Output of a DFT surrogate for known or invented materials (not calculations)

compound	space group	system	method	remark	result
Mg2Ti3O8	P31c, no. 159	-	ML-r2SCANh	-	static permittivity 30
Cs8Na3Be8In3As12	R-3m, no. 166	-	ML-HSE06	-	electronic permittivity 6.3
LaOs2/Si(111) contact	-	-	ML-r²SCAN	-	interface energy -0.9 J/m²
Sc3Ga5O12	Ia-3d, no. 230	Sc on the Ga site (ScGa), in the growth that favours it most	ML-r2SCAN with HSE06 band edges	further charges may be stable	formation energy with Fermi level in mid gap 0.4 eV
Al0.8125Ga0.1875As0.4375Sb0.5625/In0.125Al0.875As0.4375Sb0.5625 heterojunction (substrate: InAs(001))	-	-	ML-HSE06 + spin-orbit coupling	this method failed a lab check	electron barrier from the first layer into the second 0.1 eV
SrCu2As2(103) surface	I4/mmm, no. 139	-	ML-r²SCAN	-	adsorption energy of H by r2SCAN 0.2 eV
Ni6RhCu	P4/mmm, no. 123	-	ML-r²SCAN	-	energy of formation 0.0 eV per atom
In6TeO12	R3, no. 146	-	ML-r2SCANh	-	static permittivity 14